Approximate values: calculated results with some random noise added.

If approximate r2SCAN+rVV10 with HSE06 band edges is used for monolayer SnS stacked on monolayer MoSSe (remark: this method failed a lab check: barrier for holes), the resulting VBO (bottom layer relative to the top layer) is -0.9 eV.
Entry for monolayer ZrSeS stacked on monolayer PtSe2 (remark: this method failed a lab check: barrier for holes): approximate r2SCAN+rVV10 with HSE06 band edges VBO (bottom layer relative to the top layer) = about 0.43 eV.
Approximate r2SCAN+rVV10 with HSE06 band edges predicts the VBO (bottom layer relative to the top layer) for LaOCl on HfNCl (remark: this method failed a lab check: barrier for holes) to be 0.55 eV.
Q: What is the approximate r2SCAN+rVV10 with HSE06 band edges VBO (bottom layer relative to the top layer) for monolayer PbO stacked on monolayer SrFI (remark: this method failed a lab check: barrier for holes)? A: -1.17 eV.
The approximate r2SCAN+rVV10 with HSE06 band edges data give the VBO (bottom layer relative to the top layer) for monolayer GaSe stacked on monolayer MgPSe3 (remark: this method failed a lab check: barrier for holes) as about -0.43 eV.
At the approximate r2SCAN+rVV10 with HSE06 band edges level, the VBO (bottom layer relative to the top layer) for monolayer WTeSe stacked on monolayer PtSTe (remark: this method failed a lab check: barrier for holes) is about 0.73 eV.
What does approximate r2SCAN+rVV10 with HSE06 band edges give for the VBO (bottom layer relative to the top layer) of monolayer YOBr stacked on monolayer CdBr2 (remark: this method failed a lab check: barrier for holes)? 0.0 eV.
